Properties predicted by machine learning for real and hypothetical materials:

We ran ML-r²SCAN+rVV10 with HSE06 band edges on the K (110)/anatase-structured TiO2 (001) interface and found that its electron barrier is -0.07 eV.

When the Cd (0001)/BaSO4 (001) interface is calculated with ML-r²SCAN+rVV10 with HSE06 band edges, the electron barrier is 3.79 eV.

We ran ML-r²SCAN+rVV10 with HSE06 band edges on the Tl (0001)/corundum-structured Al2O3 (0001) interface and found that its electron barrier is 4.79 eV.

When Fe(110) on MgTiO3(0001) (ilmenite structure) is calculated with ML-r²SCAN+rVV10 with HSE06 band edges, the electron barrier is 1.05 eV.

When Na(110) on AlN(11−20) (wurtzite structure) is calculated with ML-r²SCAN+rVV10 with HSE06 band edges, the electron barrier is 2.30 eV.

We ran ML-r²SCAN+rVV10 with HSE06 band edges on the In (101)/SnO2-terminated BaSnO3 (001) interface and found that its electron barrier is -0.30 eV.

When the Ba (110)/La2SiO5 (100) interface is calculated with ML-r²SCAN+rVV10 with HSE06 band edges, the electron barrier is 1.25 eV.

We ran ML-r²SCAN+rVV10 with HSE06 band edges on the Pd (001)/LiTaO3 (10−10) interface and found that its electron barrier is 2.06 eV.

We ran ML-r²SCAN+rVV10 with HSE06 band edges on the Ta (110)/KCl (001) interface and found that its electron barrier is 1.86 eV.

We ran ML-r²SCAN+rVV10 with HSE06 band edges on the Ni (111)/PbF2 (111) interface and found that its electron barrier is 2.38 eV.

When the Bi (0001)/MgSiN2 (100) interface is calculated with ML-r²SCAN+rVV10 with HSE06 band edges, the electron barrier is 3.26 eV.

We ran ML-r²SCAN+rVV10 with HSE06 band edges on the Ir (111)/Sc2Si2O7 (111) interface and found that its electron barrier is 2.73 eV.

When the TiN (001)/Al2SiO5 (101) interface is calculated with ML-r²SCAN+rVV10 with HSE06 band edges, the electron barrier is 1.80 eV.

When the Pb (111)/MgWO4 (−111) interface is calculated with ML-r²SCAN+rVV10 with HSE06 band edges, the electron barrier is 0.44 eV.

We ran ML-r²SCAN+rVV10 with HSE06 band edges on the K (110)/CaZrO3 (001) interface and found that its electron barrier is 0.84 eV.

When the Pt3Sn (111)/ZnTiO3 (10−14) interface is calculated with ML-r²SCAN+rVV10 with HSE06 band edges, the electron barrier is 1.74 eV.

We ran ML-r²SCAN+rVV10 with HSE06 band edges on the TiAl (101)/InTaO4 (010) interface and found that its electron barrier is 1.09 eV.

We ran ML-r²SCAN+rVV10 with HSE06 band edges on the TiN (001)/LaGaO3 (010) interface and found that its electron barrier is 1.81 eV.

We ran ML-r²SCAN+rVV10 with HSE06 band edges on the Zn (0001)/polar orthorhombic hafnia-structured HfO2 (100) interface and found that its electron barrier is 1.45 eV.

When the Os (0001)/SrMoO4 (112) interface is calculated with ML-r²SCAN+rVV10 with HSE06 band edges, the electron barrier is 1.23 eV.

We ran ML-r²SCAN+rVV10 with HSE06 band edges on Ti(0001) on Si3N4(10−10) (α-silicon nitride structure) and found that its electron barrier is 3.22 eV.

We ran ML-r²SCAN+rVV10 with HSE06 band edges on the Au (111)/LaInO3 (010) interface and found that its electron barrier is 2.62 eV.

When the Ta (110)/Ta2O5 (110) interface is calculated with ML-r²SCAN+rVV10 with HSE06 band edges, the electron barrier is 0.69 eV.

We ran ML-r²SCAN+rVV10 with HSE06 band edges on CuZn(110) on AlF3(11−20) (rhombohedral trifluoride structure) and found that its electron barrier is 1.70 eV.